Properties predicted by machine learning for materials that may not exist:

ScNbO4 (space group P2_1/c, no. 14), for T = 300 K by ML-r2SCAN => κL (isotopically pure) 6 W/(m K)
BaErAl3SiO3N4 (space group P63mc), at 300 K by ML-r2SCAN+U => κL (isotopically pure) 9 W/(m K)
BaSrGe (space group P4/nmm), at 300 K by ML-r2SCAN => κL (isotopically pure) 1.1 W/(m K)
HgGa4Sb4S (space group R3m, no. 160), for T = 300 K by ML-r2SCAN+rVV10 => κL (isotopically pure) 4 W/(m K)
Sr3MnCrS6 (space group Pmmm, no. 47), for T = 300 K by ML-r2SCAN+rVV10 => κL (isotopically pure) 2.4 W/(m K)
Hg(HSeO3)2 (space group P2_1/c, no. 14), for T = 300 K by ML-r2SCAN => κL (isotopically pure) 1.1 W/(m K)
KNa2Ca3AlP4 (space group P1, no. 1), for T = 300 K by ML-r2SCAN => κL (isotopically pure) 1.4 W/(m K)
TlPt2S3 (space group P-3m1, no. 164) by ML-r2SCAN => isotope-pure κph at T = 300 K, averaged over directions (BTE, r2SCAN) 2.6 W/(m K)
LiBiNpS4 (space group Imma, no. 74), for T = 300 K by ML-r2SCAN+rVV10 => κL (isotopically pure) 3.0 W/(m K)
BaSi(SO4)3 (space group R3c, no. 161), for T = 300 K by ML-r2SCAN => κL (isotopically pure) 1.5 W/(m K)
Li2CdS2 (space group P-3m1, no. 164) by ML-r2SCAN => isotope-pure κph at T = 300 K, averaged over directions (BTE, r2SCAN) 2.9 W/(m K)
K5Sm3ReWO13 (space group Amm2, no. 38), for T = 300 K by ML-r2SCAN => κL (isotopically pure) 2.0 W/(m K)